BeAl2GeN4 (Pmn21), neutral Ge vacancy, Ge-rich by ML-r²SCAN => E_form 8.08 eV
Tl2Pb3I8 (C2/m), neutral Pb vacancy, Pb-rich by ML-r²SCAN+rVV10 => E_form 2.82 eV
orthorhombic SiO₂ (silicon dioxide) (P2₁2₁2₁), (100) surface plane by ML-r²SCAN => specific surface energy 1.90 J/m²
melt-quenched amorphous SiAlCaOxNy (Si:Al:Ca = 58:27:15, O:N = 63:37) by ML-r²SCAN+rVV10 (remark: a learned potential made the glass) => per-atom formation energy -2.36 eV atom⁻¹